{"formula": "AgCuIn2Te4", "sg": "I-42m", "case": "temp. 300 K", "xc": "ML-r2SCAN+rVV10", "isotopically pure lattice thermal conductivity [W/(m K)]": 3}
{"formula": "Ag2Cu3Ga8", "sg": "P2/m", "xc": "ML-r2SCAN", "predicted band gap [eV]": 0.0}
{"formula": "Rh6SnTa", "sg": "P4/mmm", "xc": "ML-r2SCAN", "plasma frequency [eV]": 4.6}
{"formula": "VOCl3 (2L)", "xc": "ML-r2SCAN+rVV10", "remark": "this method failed a lab check", "work of separation [J/m²]": 0.17}
{"formula": "FeMn3Pd6(101)", "sg": "Cm", "xc": "ML-r2SCAN", "surface energy [J/m²]": 1.6}
{"formula": "HgMg3Sc2Sr4", "sg": "Cmmm", "xc": "ML-PBEsol", "bulk modulus [GPa]": 27}
{"formula": "CHf2N", "sg": "R-3m", "xc": "ML-HSE06", "predicted band gap [eV]": 0.0}
{"formula": "LaNiO2(10-1)", "sg": "P21/m", "xc": "ML-r2SCAN+U+rVV10", "ionization potential [eV]": 3.4}
{"formula": "SbFeTe4 (2L)", "xc": "ML-r2SCAN+rVV10", "remark": "this method failed a lab check", "work of separation [J/m²]": 0.38}
{"formula": "Bi5MgO9", "sg": "P1", "xc": "ML-r2SCAN+rVV10", "mean electron effective mass [electron masses]": 5}
{"formula": "AsBiLa4S2", "sg": "P2/m", "xc": "ML-r2SCAN+rVV10", "predicted band gap [eV]": 0.0}
{"formula": "melt-quenched amorphous Se0.58In0.2Te0.16Mg0.06", "xc": "ML-r2SCAN+rVV10", "remark": "a learned potential made the glass", "formation energy [eV/atom]": -0.4}
{"formula": "Si0.15625Ge0.84375/Si0.03125Ge0.875Sn0.09375 heterojunction on Si0.5Ge0.5(001)", "xc": "ML-HSE06 + spin-orbit coupling", "remark": "this method failed a lab check", "electron barrier from the first layer into the second [eV]": 0.0}
{"formula": "Pa-3 PdSb2(100) on C2/m Lu2Si2O7(010), fit 2", "xc": "ML-r2SCAN+rVV10 with HSE06 band edges", "remark": "this method failed a lab check", "electron barrier [eV]": 3.7}
{"formula": "CoF4Mg", "sg": "P21/c", "case": "temp. 300 K", "xc": "ML-r2SCAN+U", "isotopically pure lattice thermal conductivity [W/(m K)]": 9}
{"formula": "YN(100) (Fm-3m)/Ca3Ti2O7(100) (Cmc21) stack", "xc": "ML-r2SCAN+rVV10", "remark": "this method failed a lab check", "work of separation [J/m²]": 1.0}
{"formula": "a-Pr0.7Ba0.3O0.82N0.35 deposited on monolayer WSe2", "xc": "ML-r2SCAN with hybrid band edges", "remark": "a learned potential made the glass; this method failed a lab check; 4f levels left out", "electron barrier [eV]": 1.6}
{"formula": "C32H24N2O8Rh2", "sg": "C2/m", "xc": "ML-r2SCAN+rVV10", "hole mass [m_e]": 7}
{"formula": "Be4GeN2O3", "sg": "I-4m2", "xc": "ML-r2SCAN", "bulk modulus [GPa]": 223}
{"formula": "CI2La4Os", "sg": "P-3m1", "xc": "ML-r2SCAN", "plasma frequency [eV]": 1.7}
{"formula": "orthorhombic scandium molybdate", "case": "H_i", "xc": "an ML model of the study of a defect (r2SCAN, against HSE06's band edges)", "remark": "further charges may be stable", "defect's formation energy in mid-gap, under the growth that favours it [eV]": 0.0}
{"formula": "Mo26Nb5Pt4UZn(102)", "sg": "P4/mmm", "xc": "ML-r2SCAN", "work function [eV]": 4.2}
{"formula": "O6ScSm3", "sg": "R-3", "xc": "ML-r2SCAN", "static dielectric constant": 14}
{"formula": "Cd9O16S7Sb2Sr8", "sg": "C2", "xc": "ML-r2SCAN and HSE06", "static dielectric constant": 15}